Estimated by a model fitted to DFT

According to estimated HSE06, O in place of one Si atom next to a Sc_Si substitution in 4H-SiC has a binding energy of the pair in charge state -2 of 0.8 eV.
At the ML-estimated HSE06 level, a complex of Bi in place of one Ge atom and a Na_Ge substitution in diamond-cubic Ge (Fd-3m) shows a binding energy for E_F pinned at mid-gap of 0.95 eV.
At the ML-predicted HSE06 level, the Li_Zr-K_i complex in zircon, ZrSiO4 shows a Fermi-level-dependent binding energy at mid-gap of 2.14 eV.
According to ML-HSE06, a nearest-neighbor pair of Mn substituting for Ge and a Fe_Ge substitution in alpha-quartz GeO2 has a charge-conserving binding energy for Fe_Ge(0) + Mn_Ge(0) → Fe_Ge–Mn_Ge(0) of 0.53 eV.
At the ML-HSE06 level, Ag on Zn's site next to C on O's site in wurtzite ZnO shows a binding energy in the neutral charge state of 1.11 eV.
According to surrogate HSE06, a complex of Zr substituting for Cd and a H interstitial in cubic CdTe has a binding energy (positive if they attract) (Zr_Cd(+2) + H_i(+1) → Zr_Cd–H_i(+3)) of -0.48 eV.
At the estimated HSE06 level, Ag on Si's site next to interstitial C in diamond cubic Si shows a binding energy of the neutral pair of 1.44 eV.
At the ML-estimated HSE06 level, Y substituting for Al next to As occupying one N site in wurtzite AlN shows a binding energy (positive if they attract) (As_N(+1) + Y_Al(0) → As_N–Y_Al(+1)) of 0.15 eV.
According to ML-HSE06, the Ti_Zr-W_Hf pair in Hf0.5Zr0.5O2 in hafnia's polar orthorhombic form, with Hf and Zr in alternate (001) planes has a binding energy (Fermi level at mid-gap) of 0.29 eV.
At the estimated DFT-HSE06 level, Fe on Al's site next to interstitial vanadium (V, which isn't a vacancy) in theta-Al2O3 (C2/m) shows a binding energy of the complex for neutral pair from neutral constituents (positive means attraction) of 2.77 eV.
According to ML-estimated HSE06, one Cr atom in an interstitial position and a vacant Ga site on neighbouring sites in wurtzite GaN has an association energy for v_Ga(0) + Cr_i(+2) → v_Ga–Cr_i(+2) of 3.78 eV.
According to ML-predicted HSE06, one Sn atom in place of a host Hf atom adjacent to a single N interstitial in baddeleyite-type HfO2 has a fixed-charge binding energy for Sn_Hf(0) + N_i(+1) → Sn_Hf–N_i(+1) of 0.26 eV.